ML-r²SCAN+rVV10 with HSE06 band edges gives SiO<sub>2</sub>(110) (rutile type) with a Pb(001) overlayer an electron barrier of 2.83 eV. ML-r²SCAN+rVV10 with HSE06 band edges predicts that orthorhombic perovskite-type CaTiO<sub>3</sub>(100) with a Ni(111) overlayer has an electron barrier of 0.24 eV. ML-r²SCAN+rVV10 with HSE06 band edges gives β-NaFeO2-type MgSiN<sub>2</sub>(010) with an Ir(001) overlayer an electron barrier of 3.26 eV. ML-r²SCAN+rVV10 with HSE06 band edges gives Mo(110) on HfGeO4(001) (scheelite structure) an electron barrier of 1.95 eV. ML-r²SCAN+rVV10 with HSE06 band edges gives ZrO<sub>2</sub>(001) (baddeleyite type) with a Bi(0001) overlayer an electron barrier of 1.41 eV. ML-r²SCAN+rVV10 with HSE06 band edges predicts that scheelite-type BaWO<sub>4</sub>(101) with a Zn(0001) overlayer has an electron barrier of 2.54 eV. ML-r²SCAN+rVV10 with HSE06 band edges gives matlockite-type BiOCl(001) with a Pd(111) overlayer an electron barrier of 0.20 eV. ML-r²SCAN+rVV10 with HSE06 band edges gives SiO<sub>2</sub>(0001) (quartz type) with a Sc(0001) overlayer an electron barrier of 1.47 eV.